| formula | space group | theory | r2SCAN-calculated average linear thermal expansivity at T = 300 K [ppm/K] |
|---|---|---|---|
| Cu2Pd6Zn3Si2 | P-43m | ML-r2SCAN, quasi-harmonic to first order | 16 |